Estimates, from a fitted model

# ML-estimated fundamental gap [electronvolts]; ML-estimated static dielectric constant; ML-estimated Youngs modulus [GPa]; ML-estimated thermal conductivity [W/(m K)]; ML-estimated volume modulus [GPa]
Cs2LiInBr6 is 3.75, 8.0, 21, 0.463, 17
PtSiB6 is 1.84, 12.2, 290, 24.6, 200
YFeRe$_2$O$_{10}$ is 2.20, 11.5, 80, 2.50, 76
Bi2Te2.2S0.8 is 0.25, 96, 48, 0.93, 38
LuCd3P3 is 1.07, 19.8, 90, 2.78, 67
CaMgCdN$_2$ is 1.98, 19.6, 160, 5.2, 100
In0.21Cd0.79Sb0.1Te0.9 is 1.15, 12.2, 38, 1.09, 37
In$_{31.9}$Cr$_{0.1}$S$_{21}$Ir$_6$ is 1.38, 21.5, 72, 1.58, 63